A fitted model's guesses for possibly hypothetical materials

compound, method, remark, result
double-layer NiS, ML-r2SCAN+rVV10, this method failed a lab check, reversible work of separation per unit interface area 0.454 J/m2
cubic TiN (100) contact to tetragonal ZrO2 (001), ML-r2SCAN+rVV10 with HSE06 band edges, this method failed a lab check, electron Schottky barrier 0.86 eV